Gd(SeO4)F in #62
functional: ML-r²SCAN
mean phonon frequency: 360 cm-1